Machine-learning estimates, not calculations

compound & symmetry & system & method & remark & result \\
\hline
HfSiO$_{4}$ & No. 141 & diffusion of interstitial manganese, zircon-type, 3+ charge state & ML-hybrid DFT (HSE06) & - & migration barrier 0.74 eV \\
MgO & - & cobalt interstitial adjacent to iron on the magnesium site & ML-hybrid DFT (HSE06) & shallow levels aren't counted & transition level ε(+/2+) measured from the VBM 2.95 eV \\